Calculated results with some random noise added

compound  space group  case  functional  remark  result
molybdenite (moly disulfide)  #194  C_S-Cl_S pair  approximate HSE06  -  transition level above valence band (+1/0) -0.08 eV
orthorhombic HfO₂ (hafnium(IV) oxide)  #29  La_Hf-Mg_Hf pair  approximate HSE06  the host may rearrange around La_Hf–Mg_Hf(+2); the host may rearrange around La_Hf–Mg_Hf(+1)  transition level above valence band (+2/+1) 1.11 eV
monoclinic HfZrO₄ (hafnium zirconate)  #7  Al_Zr-La_Zr pair, ordered alloy  approximate HSE06  the host may rearrange around Al_Zr–La_Zr(0)  transition level above valence band (0/-2) 1.25 eV
α-aluminum(III) oxide  -  C_Al-Zn_Al pair  approximate HSE06  -  transition level above valence band (+2/+1) 0.89 eV
wurtzite GaN  P63mc  Be on Ga's site next to a vacancy of Ga  approximate HSE06  Be_Ga–v_Ga(+2) can rearrange into a lower defect; the host may rearrange around Be_Ga–v_Ga(+2); Be_Ga–v_Ga(+1) can rearrange into a lower defect; the host may rearrange around Be_Ga–v_Ga(+1); Be_Ga–v_Ga can rearrange into a lower defect  transition level above valence band (+2/+1) 0.3 eV
c-diindium trioxide  -  Hᵢ-Oᵢ pair  approximate HSE06  -  transition level above valence band (+2/+1) 1.15 eV
beta-trisilicon tetranitride  -  B_Si-Va_N pair  approximate HSE06  -  transition level above valence band (+2/0) 0.86 eV
4H-carborundum  -  Ti_Si center  approximate HSE06  -  transition level above valence band (0/-1) 2.81 eV
rutile germanium(IV) oxide  -  F_O-Va_O pair  approximate HSE06  -  transition level above valence band (+1/0) 3.53 eV
diamond cubic Si  Fd-3m  Bi on Si's site next to interstitial F  approximate HSE06  -  transition level above valence band (+2/0) -0.31 eV
monoclinic gallium sesquioxide  -  C_O-Fe_Ga pair  approximate HSE06  the host may rearrange around C_O–Fe_Ga(+5); C_O–Fe_Ga(+5) may not be converged  transition level above valence band (+5/+3) 1.99 eV
zircon-type ZrSiO₄  -  Y_Zr-Va_O pair  approximate HSE06  -  transition level above valence band (+1/-1) 4.24 eV
anatase titanium(IV) oxide  #141  Va_Ti-Hᵢ pair  approximate HSE06  the host may rearrange around v_Ti–H_i(+1)  transition level above valence band (+1/-3) 1.88 eV
cubic BN (boron nitride)  #216  S_N-Va_B pair  approximate HSE06  -  transition level above valence band (-1/-2) 3.14 eV
CuAu-I ordered GaInAs₂  #115  Si_In-Hᵢ pair, ordered alloy  approximate HSE06  -  transition level above valence band (+2/0) 0.35 eV
monoclinic ZrO2  P21/c  Cl on O's site next to Sr on Zr's site  approximate HSE06  Cl_O–Sr_Zr(+1) has rearranged away from the named sites; the host may rearrange around Cl_O–Sr_Zr(+1)  transition level above valence band (+3/+1) 0.78 eV
AlN (aluminium nitride)  -  O_N-O_N pair  approximate HSE06  -  transition level above valence band (+2/0) 4.15 eV
zinc-blende SiGe  F-43m  C on Si's site next to a vacancy of Si, an ordered alloy  approximate HSE06  C_Si–v_Si(+2) can rearrange into a lower defect; C_Si–v_Si can rearrange into a lower defect; at or just beyond a band edge in HSE06  transition level above valence band (+2/+1) -0.09 eV